Output of a DFT surrogate for possibly hypothetical materials:

an anti-Ruddlesden-Popper Ca4P2O(101)/cubic rubidium hexachlorotellurate (100) stack was studied in ML-r2SCAN+rVV10 with HSE06 band edges, where its VBO (Ca4P2O relative to Rb2TeCl6) equals 2.2 eV.

a cubic indium antimonide (111)A/rhombohedral Bi2Te2Se(0001) stack was studied in ML-r2SCAN+rVV10 with HSE06 band edges, where its VBO (InSb relative to Bi2Te2Se) equals 1.1 eV.

a trigonal MgBe2N2(0001)/cubic germanium(100) stack was studied in ML-r2SCAN+rVV10 with HSE06 band edges, where its VBO (MgBe2N2 relative to Ge) equals -1.8 eV.

a cubic sodium fluoride (100)/titanium dioxide (112) [I41/amd] stack was studied in ML-r2SCAN+rVV10 with HSE06 band edges, where its VBO (NaF relative to TiO2) equals -0.9 eV.

Within ML-r2SCAN+rVV10 with HSE06 band edges, an orthorhombic calcium scandate (100)/cubic zinc selenide (111)A stack, coincidence cell 2 is found to have a VBO (CaSc2O4 relative to ZnSe) of -1.7 eV.

a cubic barium fluoride (110)/orthorhombic nickel(II) sulfide (100) stack was studied in ML-r2SCAN+rVV10 with HSE06 band edges, where its VBO (BaF2 relative to NiS) equals -3.6 eV.

a tetragonal thallium indium ditelluride (110)/ferroelectric orthorhombic hafnium oxide (100) stack was studied in ML-r2SCAN+rVV10 with HSE06 band edges, where its VBO (TlInTe2 relative to HfO2) equals 3.8 eV.

Within ML-r2SCAN+rVV10 with HSE06 band edges, F-43m SiC(110) on I4/mmm Ca2ZnN2(001) is found to have a VBO (SiC relative to Ca2ZnN2) of -1.0 eV.

Within ML-r2SCAN+rVV10 with HSE06 band edges, Pnna GeAsSe(001) on Pbam Ca2SnO4(101) is found to have a VBO (GeAsSe relative to Ca2SnO4) of 0.6 eV.

a triclinic Bi4O7(100)/trigonal SrMg2As2(0001) stack was studied in ML-r2SCAN+rVV10 with HSE06 band edges, where its VBO (Bi4O7 relative to SrMg2As2) equals -1.5 eV.

a cubic germanium(110)/cubic strontium titanate (100) stack was studied in ML-r2SCAN+rVV10 with HSE06 band edges, where its VBO (Ge relative to SrTiO3) equals 3.0 eV.

Within ML-r2SCAN+rVV10 with HSE06 band edges, Fm-3m RbCl(100) on P63mc PbI2(0001) [4H polytype] is found to have a VBO (RbCl relative to PbI2) of -0.6 eV.

Within ML-r2SCAN+rVV10 with HSE06 band edges, Fm-3m NaCl(110) on Pn-3m SiC2N4(100) is found to have a VBO (NaCl relative to SiC2N4) of -1.0 eV.

Within ML-r2SCAN+rVV10 with HSE06 band edges, a hexagonal beryllium oxide (11-20)/trigonal Mg3Nb6O11(10-10) stack is found to have a VBO (BeO relative to Mg3Nb6O11) of -4.3 eV.

R-3m CdCl2(0001) on Pn-3m SiC2N4(110), fit 2 was studied in ML-r2SCAN+rVV10 with HSE06 band edges, where its VBO (CdCl2 relative to SiC2N4) equals -1.2 eV.

Fm-3m KBr(110) on Fm-3m Xe(100) was studied in ML-r2SCAN+rVV10 with HSE06 band edges, where its VBO (KBr relative to Xe) equals 1.5 eV.

a tetragonal copper zinc germanium selenide (101)/tetragonal copper indium sulfide (110) stack was studied in ML-r2SCAN+rVV10 with HSE06 band edges, where its VBO (Cu2ZnGeSe4 relative to CuInS2) equals 0.3 eV.

Within ML-r2SCAN+rVV10 with HSE06 band edges, a hexagonal boron nitride (0001)/cuprite cuprous oxide (111) stack is found to have a VBO (BN relative to Cu2O) of -1.9 eV.

a perovskite potassium magnesium hydride (110)/monoclinic strontium metaniobate (010) stack was studied in ML-r2SCAN+rVV10 with HSE06 band edges, where its VBO (KMgH3 relative to SrNb2O6) equals 1.9 eV.

a hexagonal BaAgSb(0001)/orthorhombic PtGeSe(010) stack was studied in ML-r2SCAN+rVV10 with HSE06 band edges, where its VBO (BaAgSb relative to PtGeSe) equals 1.1 eV.

a pyrite-type ruthenium ditelluride (100)/tetragonal tin dioxide (100) stack, coincidence cell 2 was studied in ML-r2SCAN+rVV10 with HSE06 band edges, where its VBO (RuTe2 relative to SnO2) equals 2.2 eV.

Within ML-r2SCAN+rVV10 with HSE06 band edges, Fm-3m RbF(100) on Im-3 IrP3(110), fit 2 is found to have a VBO (RbF relative to IrP3) of -5.1 eV.

Within ML-r2SCAN+rVV10 with HSE06 band edges, a hexagonal potassium antimonide (0001)/hexagonal indium(III) selenide (10-10) stack is found to have a VBO (K3Sb relative to In2Se3) of 1.3 eV.

Within ML-r2SCAN+rVV10 with HSE06 band edges, an orthorhombic dicalcium germanide (001)/β-Lu2Si2O7(010) stack is found to have a VBO (Ca2Ge relative to Lu2Si2O7) of 5.2 eV.